A fitted model's guesses for real and hypothetical materials:

Formula & Symmetry & Case & Functional & Valence band maximum below the vacuum level [eV] \\
\hline
AgYAsF(101) slab & P4/nmm & from the bulk band edges & ML-DFT (r2SCAN) & 3.7 \\
Bi$_{3}$GaO$_{6}$(010) slab & Cmc2$_{1}$ & from the bulk band edges & ML-DFT (r2SCAN) & 6.2 \\
PtK$_{2}$Cl$_{6}$ & I4/mmm, No. 139 & (112) slab, from the bulk band edges & ML-hybrid DFT (HSE06) & 8.1 \\
SrMgGe$_{2}$O$_{6}$(11$\bar{1}$) slab & C2/c & from the bulk band edges & ML-hybrid DFT (HSE06) & 7.4 \\
K$_{3}$La$_{3}$Bi$_{4}$Pd$_{3}$O$_{15}$(001) slab & C2/m & from the bulk band edges & ML-DFT (r2SCAN) & 3.5 \\
CdAsP & I212121 & (102) surface, from the bulk band edges & ML-DFT (r2SCAN) & 5.0 \\
RbLa(SO4)2 & P21/c & (10-2) surface, from the bulk band edges & ML-hybrid DFT (HSE06) & 8.5 \\
MgAlIrS$_{4}$(001) slab & Imma & from the bulk band edges & ML-hybrid DFT (HSE06) & 6.3 \\
Ga2Te3RhAu3 & Pna21 & (011) surface, from the bulk band edges & ML-DFT (r2SCAN) & 5.0 \\
Cd(OH)F(001) slab & P2$_{1}$2$_{1}$2$_{1}$ & from the bulk band edges & ML-hybrid DFT (HSE06) & 7.8 \\
CaMgIn$_{2}$O$_{5}$(100) slab & Pbam & from the bulk band edges & ML-DFT (r2SCAN) & 6.0 \\
Sr$_{4}$Sb$_{6}$Se$_{13}$(100) slab & Iba2 & from the bulk band edges & ML-DFT (r2SCAN) & 4.7 \\
RbFeP2O7 & P21/c & (010) surface, from the bulk band edges & ML-r2SCAN+U & 7.3 \\
Na$_{8}$HfSb$_{4}$(211) slab & Fd$\bar{3}$m & from the bulk band edges & ML-r2SCAN+rVV10 & 3.5 \\
ZnTe2 & P21/c & (001) surface, from the bulk band edges & ML-hybrid DFT (HSE06) & 5.1 \\
Sc$_{2}$OSe$_{2}$(001) slab & Immm & from the bulk band edges & ML-hybrid DFT (HSE06) & 6.2 \\